Estimates for ideal, clean interfaces

Crystal, Theory, Work of separation (WoS) [J m⁻²]
Im-3m Cr(100) on Fd-3m ZrMo2(110), ML-estimated r2SCAN+rVV10, 3.86
Cu₂WS₄(001) [I4̄2m] on top of C(110) [Fd3̄m], ML-estimated r2SCAN+rVV10, 0.31
RbLaSe₂(101̄4) [R3̄m] on top of PtO₂(010) [Pnnm], ML-estimated r2SCAN+rVV10, 1.3
Ta₂B(001) [I4/mcm] on top of TiAl(001) [P4/mmm], ML-estimated r2SCAN+rVV10, 5.7